Estimates, from a fitted model

Columns: ML-estimated enthalpy of formation [eV/atom]; ML-estimated melting point T_m [K]; ML-estimated modulus of elasticity [gigapascals]; ML-estimated mean atomic volume [Å³]
NaFe is 0.28, 770, 30.0, 22.5
MgCsBr3 is -2.00, 810, 17.9, 33.1
Ca2IN is -1.41, 1700, 88, 22.8
GdClO4 is -1.60, 960, 57, 14.69
Cs2KNdCl6 is -2.48, 1100, 22.2, 35.6
Li2N2 is -0.33, 860, 91, 9.28
Ca2C2O4 is -2.29, 1400, 62, 13.57
YRu2 is -0.26, 2000, 120, 17.71
Ca2MgC2O7 is -2.63, 1400, 95, 11.45
NiCl is -0.67, 820, 43.2, 17.87
Ca2Pb3I16 is -0.82, 670, 16.2, 43.3
Zr3Si is -0.63, 2100, 166, 20.3
Zn0.3Mn2.7N1.95 is -0.47, 1600, 215, 10.78
Sm3MnI9Cl2 is -1.58, 840, 22.7, 37.6
Cu3AuO2 is -0.47, 1300, 24.5, 13.91
FeI3 is -0.30, 620, 20.1, 35.6
Li2BeCl4 is -1.96, 650, 27.6, 19.70
Ga2Se2.09S0.91 is -0.89, 1300, 59, 23.9
KS2 is -0.80, 630, 20.4, 27.5
Cs9EuP7B3 is -0.61, 940, 19.5, 35.5
Fe2CF2 (P-3m1) is -1.25, 1100, 95, 11.32
RbBrCl2 (Pnma) is -1.22, 420, 12.6, 32.1
Cs2SmCl5 is -2.53, 1100, 20.2, 35.1
V2IrS is -0.69, 1800, 213, 13.86